| formula | method | density [g/cm^3] |
|---|---|---|
| amorphous Si86Y12Ti2 oxide | an ML model of a learned potential | 2.5 |
| melt-quenched amorphous SiLaYON (20.6 at.% Si, 14.1 at.% La, 3.4 at.% Y, 50 at.% O and 11.7 at.% N) | an ML model of a learned potential | 4.5 |
| melt-quenched amorphous SiYAlON (20.6 at.% Si, 15.3 at.% Y, 1.5 at.% Al, 55.1 at.% O and 7.5 at.% N) | an ML model of a learned potential | 3.7 |
| melt-quenched amorphous aluminum yttrium silicon oxide (Y/(Al+Y+Si) = 0.39, Si/(Al+Y+Si) = 0.11) | an ML model of a learned potential | 3.8 |
| melt-quenched amorphous S-Te-Sb-As (39 at.% Te, 10 at.% Sb and 9 at.% As, balance S) | an ML model of a learned potential | 4.5 |
| amorphous Si64Mn20Ti16 oxide | an ML model of a learned potential | 2.7 |
| melt-quenched amorphous S-Se-Si-Ga (24 at.% Se, 13 at.% Si and 10 at.% Ga, balance S) | an ML model of a learned potential | 2.7 |
| melt-quenched amorphous gallium aluminum oxide (Ga0.63Al0.37O1.5) | an ML model of a learned potential | 3.8 |
| amorphous Al37La34Sb29 oxide | an ML model of a learned potential | 4.8 |
| melt-quenched amorphous SiYTaON (17.8 at.% Si, 11.2 at.% Y, 8.2 at.% Ta, 42.7 at.% O and 20.1 at.% N) | an ML model of a learned potential | 4.9 |
| melt-quenched amorphous aluminum silicon strontium titanium oxide (Si/(Al+Si+Sr+Ti) = 0.24, Sr/(Al+Si+Sr+Ti) = 0.24, Ti/(Al+Si+Sr+Ti) = 0.07) | an ML model of a learned potential | 3.2 |
| melt-quenched amorphous YSiON (30.6 at.% Y, 10.2 at.% Si, 45 at.% O and 14.2 at.% N) | an ML model of a learned potential | 4.7 |
| melt-quenched amorphous Te-As-Ge-Se (29 at.% As, 20 at.% Ge and 8 at.% Se, balance Te) | an ML model of a learned potential | 5.0 |
| melt-quenched amorphous Te-As-O-Si (16 at.% As, 12 at.% O and 10 at.% Si, balance Te) | an ML model of a learned potential | 5.0 |
| amorphous Si59Y41 oxynitride with 9% N | an ML model of a learned potential | 3.6 |
| melt-quenched amorphous S-Ge-Te (44 at.% Ge and 8 at.% Te, balance S) | an ML model of a learned potential | 3.7 |